Approximate values from a learned model (not simulated directly):

We ran an ML model of the study of a defect (r²SCAN, against HSE06's band edges) on the Al_Ta defect in LiTa3O8 (P21/c) (remark: further charges may be stable) and found that its defect's formation energy in mid-gap, under the growth that favours it is 1.3 eV.
When 1L MoS2 on an IrO2(110) electrode is calculated with ML-r²SCAN+rVV10 with HSE06 band edges (remark: this method failed a lab check), the electron barrier is 1.2 eV.
When Tl3CdRu2O9 (P-3m1) is calculated with ML-HSE06 hybrid DFT, the predicted band gap is 0.0 eV.
We ran ML-r²SCAN+rVV10 on Si0.74Al0.26O1.71N0.11 glass (remark: a learned potential made the glass) and found that its Young's modulus is 86 GPa.
We ran ML-r²SCAN+rVV10 with HSE06 band edges on the O_Fr defect in FrNdMgPo3 (Cmcm) (remark: further charges may be stable; 4f levels left out) and found that its transition level above valence band (0/-1) is 0.2 eV.
We ran ML-r2SCAN meta-GGA on the (31-1) surface of Ca2CoSn2 (C2/m) and found that its surface energy is 0.8 J/m2.
We ran ML-r2SCAN meta-GGA on non-crystalline Fe83Zr6B11 (at.%) (remark: a learned potential made the glass; the modulus is about 15% above a fully relaxed glass's) and found that its Young's modulus is 145 GPa.
We ran ML-r²SCAN+rVV10 on the KMgF3(110)/Au(001) interface (remark: this method failed a lab check) and found that its work of separation is 0.5 J/m².
When (SiO2)0.667(B2O3)0.282(GeO2)0.051 glass is calculated with ML-r²SCAN+rVV10 (remark: a learned potential made the glass), the formation energy is -2.7 eV/atom.
We ran ML-r2SCAN meta-GGA on CuPt18Pb6Cl2 (P1) and found that its bulk modulus is 102 GPa.
When a Li(110) [Im-3m]/AgTaF6(001) [P42/mcm] junction is calculated with ML-r²SCAN+rVV10 (remark: this method failed a lab check), the work of separation is 2.0 J/m².
When Ir2Rh3Pt4 (C2/m) is calculated with ML-r2SCAN meta-GGA, the plasma frequency is 6.3 eV.
We ran ML-r2SCAN meta-GGA on Mg2Ti3Al3 (Pmmm) and found that its predicted band gap is 0.0 eV.
We ran ML-r2SCAN meta-GGA on Li3Y3PbS8 (R-3m) and found that its predicted band gap is 0.9 eV.
We ran ML-r2SCAN meta-GGA on the Mg–Sr exchange defect in SrMgP2S7 (P21/c) (charge: 0) and found that its energy to exchange two nearby atoms is 1.3 eV.
When C14H12O8S (P-1) is calculated with ML-r2SCAN meta-GGA (remark: without LO-TO splitting), the highest zone-center phonon frequency is 3267 cm-1.